Predictions of a model fitted to DFT for real and hypothetical materials (not calculations).

AuSe2As [Cmcm] / ML-r2SCAN meta-GGA / interband ε2 (1.5 eV): 16.2